Machine-learning estimates

ML-r2SCAN+rVV10 predicts that yttrium(0001)/monolayer MoSSe (S side down) has a unrelaxed work of separation of 2.52 J/m².